Surrogate-model predictions

We ran ML-r2SCAN+rVV10 on Sr₂PdO₃(001) grown on NaLuS₂(0001) and found that its work of separation is 0.7 J/m^2.
When Sr₃V₂O₈(0001) grown on SrMg₂Bi₂(0001) is calculated with ML-r2SCAN+rVV10, the work of separation is 0.9 J/m^2.
We ran ML-r2SCAN+rVV10 on Na(110)/calcite-type MgCO₃(101̄4) (remark: this method failed a lab check: a work of adhesion's change between two substrates) and found that its work of separation is 0.5 J/m^2.
When Ga(010) on MgF2(101) (rutile structure) is calculated with ML-r2SCAN+rVV10 (remark: this method failed a lab check: a work of adhesion's change between two substrates), the work of separation is 0.4 J/m^2.
When Pt₃Si(111̄) grown on cubic GaN(111)A is calculated with ML-r2SCAN+rVV10 (remark: this method failed a lab check: work of separation), the work of separation is 3.5 J/m^2.
We ran ML-r2SCAN+rVV10 on Ru₅Si₃(010) grown on NiAl(110) and found that its work of separation is 3.6 J/m^2.
When β-W(100) grown on YCu₅(101̄0) is calculated with ML-r2SCAN+rVV10, the work of separation is 3.8 J/m^2.
When SnO(001) grown on YI₃(0001) is calculated with ML-r2SCAN+rVV10, the work of separation is 0.2 J/m^2.
We ran ML-r2SCAN+rVV10 on Si(100) grown on ThO₂(110) and found that its work of separation is 1.4 J/m^2.
When Pa-3 PdAs2(110) on P6/mmm TaB2(10-11) is calculated with ML-r2SCAN+rVV10, the work of separation is 1.9 J/m^2.
We ran ML-r2SCAN+rVV10 on R-3m PdCoO2(01-15) on P63/mmc Zr(10-10) and found that its work of separation is 4.8 J/m^2.
We ran ML-r2SCAN+rVV10 on Na₂S(110) grown on Na₂Te(111) and found that its work of separation is 0.5 J/m^2.
We ran ML-r2SCAN+rVV10 on SrPd₂(100) grown on ZnGeP₂(110) (remark: this method failed a lab check: work of separation) and found that its work of separation is 2 J/m^2.
We ran ML-r2SCAN+rVV10 on Fe₃Al(110) grown on LuPd(100) and found that its work of separation is 3.3 J/m^2.
When GdNbO₄(010) grown on Sc₄C₃(110) is calculated with ML-r2SCAN+rVV10, the work of separation is 1.7 J/m^2.
When LaGaO₃(001) grown on ScPdSb(110) is calculated with ML-r2SCAN+rVV10, the work of separation is 1.7 J/m^2.
We ran ML-r2SCAN+rVV10 on PaN(100) grown on NiAs(101̄1) and found that its work of separation is 2.9 J/m^2.
We ran ML-r2SCAN+rVV10 on LaCd(111) grown on Co₂FeAl(100) and found that its work of separation is 3.1 J/m^2.
When P6/mmm La10Si8O3(10-10) on P4/mmm TiAlN2(110) [rock salt (100)] is calculated with ML-r2SCAN+rVV10, the work of separation is 1.2 J/m^2.
We ran ML-r2SCAN+rVV10 on ZrSiS(001) grown on Rh(111) and found that its work of separation is 2.1 J/m^2.
When Cu(111) grown on BaAu₂O₄(110) is calculated with ML-r2SCAN+rVV10 (remark: this method failed a lab check: work of separation), the work of separation is 2 J/m^2.
We ran ML-r2SCAN+rVV10 on RuAl₂(001) grown on Na₂Se(111) and found that its work of separation is 0.5 J/m^2.
When Ta₄N₅(100) grown on Co₂B(110) is calculated with ML-r2SCAN+rVV10, the work of separation is 4.3 J/m^2.
We ran ML-r2SCAN+rVV10 on TiAl(110) grown on Sr₂NI(0001) (remark: this method failed a lab check: work of separation) and found that its work of separation is 0.3 J/m^2.
When Pd(111) grown on hexagonal La(0001) is calculated with ML-r2SCAN+rVV10, the work of separation is 4.3 J/m^2.
We ran ML-r2SCAN+rVV10 on Hf₂S(0001) grown on Ba₂CaWO₆(101) (remark: this method failed a lab check: work of separation) and found that its work of separation is 0.8 J/m^2.
When R-3c AlF3(0001) on R-3 NaBiO3(0001) is calculated with ML-r2SCAN+rVV10, the work of separation is 0.4 J/m^2.
We ran ML-r2SCAN+rVV10 on Li(110)/fluorite-type ThO₂(110) (remark: this method failed a lab check: a work of adhesion's change between two substrates) and found that its work of separation is 1.1 J/m^2.
We ran ML-r2SCAN+rVV10 on La(111) on MoSi-ended Mo3Si(001) (A15 structure) (remark: this method has passed no lab check, and failed one on pairs that react) and found that its work of separation is 3 J/m^2.
When YGe₃(001) grown on Sm₂O₂S(0001) is calculated with ML-r2SCAN+rVV10 (remark: this method failed a lab check: work of separation), the work of separation is 1.2 J/m^2.
When δ-NbN(100) grown on Os(0001) is calculated with ML-r2SCAN+rVV10, the work of separation is 3.8 J/m^2.
We ran ML-r2SCAN+rVV10 on AgScO₂(011̄2) grown on CuNbO₃(110) and found that its work of separation is 1.3 J/m^2.